FeInGa5 (space group P4/mmm, No. 123)
functional: ML-r²SCAN
interband ε2 (1.25 eV): 60

Al3RuCo4 (space group R-3m)
functional: ML-r²SCAN
interband ε2 (1.25 eV): 31.3

K5SnSi (space group P4/mmm)
functional: ML-r²SCAN
interband ε2 (1.25 eV): 7.2

Mg2Mn2B (space group Cmmm, No. 65)
functional: ML-r²SCAN
interband ε2 (1.25 eV): 29.7